ML-HSE06 hybrid DFT gives the (110) surface plane of Be2Te3O8 (C2/c, no. 15) (from the bulk band edges) an ionization energy of 7.06 eV.
ML-HSE06 hybrid DFT gives the (001) surface plane of carbon dioxide (CO2) (Pbca, no. 61) (from the bulk band edges) an ionization energy of 9.91 eV.
ML-HSE06 hybrid DFT gives the (010) surface plane of Sc2Rb4O5 (C2/c, no. 15) (from the bulk band edges) an ionization energy of 3.77 eV.
ML-HSE06 hybrid DFT predicts that the (01-12) surface plane of BaCo2P2O8 (R-3, no. 148) (from the bulk band edges) has an ionization energy of 6.77 eV.